Machine-learning estimates, not calculations

Pbcn Mo2C(010) on top of Ibam V6Si5(010); ML-r²SCAN+rVV10; work of separation 4.6 J/m^2
Pm-3n Mo3Si(100) on top of Fm-3m NaCl(100); ML-r²SCAN+rVV10 (remark: this method failed a lab check: work of separation); work of separation 0.6 J/m^2
I4/mcm Ta2Ni(110) on top of Pnma Co2Si(001); ML-r²SCAN+rVV10; work of separation 5.3 J/m^2
P-62m TaN(10-10) on P3112 V6C5(0001); ML-r²SCAN+rVV10; work of separation 4.8 J/m^2
Pbcn V2C(010) on top of Pm-3m FeNi3(111); ML-r²SCAN+rVV10; work of separation 4.6 J/m^2
Cc Ga2Se3(010) on top of Cc Cu2GeSe3(010); ML-r²SCAN+rVV10; work of separation 1 J/m^2
Fd-3m ZnGa2O4(110) on top of Fm-3m SnF3(110); ML-r²SCAN+rVV10; work of separation 1.3 J/m^2
P4/mmm CuAu(110) on P-3m1 SrMg2N2(10-11); ML-r²SCAN+rVV10 (remark: this method failed a lab check: work of separation); work of separation 1.4 J/m^2
Pm-3m YbIn(110) on I4/mmm Sr2TiO4(001); ML-r²SCAN+rVV10 (remark: this method failed a lab check: work of separation); work of separation 0.8 J/m^2
Pm-3m FeNi3(100) on top of Cmc2_1 Cs2S3(010); ML-r²SCAN+rVV10 (remark: this method failed a lab check: work of separation); work of separation 1.1 J/m^2
I4_1/amd Sn(101) on top of F-43m BAs(111)A; ML-r²SCAN+rVV10 (remark: this method failed a lab check: work of separation); work of separation 1.6 J/m^2
Pmmn Cu3Sn(021) on top of Cmcm YSi(010); ML-r²SCAN+rVV10; work of separation 2.4 J/m^2
Pbcn Mo2C(111) on top of I4_1/a CaMoO4(101); ML-r²SCAN+rVV10 (remark: this method failed a lab check: work of separation); work of separation 1.6 J/m^2
Fm-3m CoSi2(110) on top of Fd-3m LaNi2(110); ML-r²SCAN+rVV10; work of separation 3.7 J/m^2
P6/mmm SrPd5(10-10) on top of Fm-3m InTe(100); ML-r²SCAN+rVV10; work of separation 2.2 J/m^2
I4/mcm Fe2B(101) on top of F-43m AlAs(111)A; ML-r²SCAN+rVV10 (remark: this method failed a lab check: work of separation); work of separation 1.9 J/m^2
Fm-3m NbC(100) on Immm Nb3B4(101); ML-r²SCAN+rVV10; work of separation 3.2 J/m^2
Pnma Ni2Si(001) on Ama2 Sr2SnS4(010); ML-r²SCAN+rVV10 (remark: this method failed a lab check: work of separation); work of separation 1 J/m^2
Fm-3m TiC(100) on top of Ima2 Sr2In2O5(100); ML-r²SCAN+rVV10 (remark: this method failed a lab check: work of separation); work of separation 1.4 J/m^2
Fm-3m Au(100) on top of I4/mcm Zr2Si(001); ML-r²SCAN+rVV10; work of separation 4.2 J/m^2
P6_3/mmc Nb2GaC(0001) on top of Cmcm Pd3S(111); ML-r²SCAN+rVV10; work of separation 4.4 J/m^2
I4/mmm Sr4P2O(001) on top of I-42m Ag2ZnSnS4(001); ML-r²SCAN+rVV10; work of separation 1.3 J/m^2
Im-3m Nb(110) on I-42m Cu2ZnGeS4(001); ML-r²SCAN+rVV10 (remark: this method failed a lab check: work of separation); work of separation 3 J/m^2
F-43m InP(111)B on top of R-3m Bi2Se3(0001); ML-r²SCAN+rVV10; work of separation 0.2 J/m^2